A fitted model's guesses for real and hypothetical materials (not simulated directly)

crystal  space group  system  functional  remark  result
Sc<sub>2</sub>TiAlTe  #123  -  ML-DFT (r2SCAN)  -  heat of formation -0.6 eV atom⁻¹
interface of In<sub>x</sub>Al<sub>1−x</sub>N (x = 0.25) with Mg<sub>0.3125</sub>Cd<sub>0.125</sub>Zn<sub>0.5625</sub>O, strained to Mg<sub>0.125</sub>Zn<sub>0.875</sub>O (10−10)  -  -  ML-HSE06 + SOC  this method failed a lab check  valence band offset ΔE<sub>v</sub> (positive if lower in Mg<sub>0.3125</sub>Cd<sub>0.125</sub>Zn<sub>0.5625</sub>O) 0.0 eV
iridium (111) on Y-terminated yttrium diboride (0001)  -  -  ML-r2SCAN+rVV10  this method failed a lab check  work of separation 4.7 J/m2
amorphous HfO<sub>2</sub>-SrO (44 mol% SrO, balance HfO<sub>2</sub>)  -  -  ML-r2SCAN+rVV10  a learned potential made the glass  density 7.1 g cm⁻³
Al2Ir5GaB2  P4/mbm  neutral Al vacancy, Al-rich  ML-DFT (r2SCAN)  -  energy of formation 1.8 eV
RaGaAs  #129  neutral missing As atom, As-rich  ML-DFT (r2SCAN)  -  energy of formation 2.1 eV
lead (111) on palladium silicide (10−11)  -  -  ML-r2SCAN+rVV10  this method failed a lab check  work of separation 1.6 J/m2
Hf<sub>5</sub>Sn<sub>2</sub>  #123  -  ML-DFT (r2SCAN)  -  estimated band gap E<sub>g</sub> 0.0 eV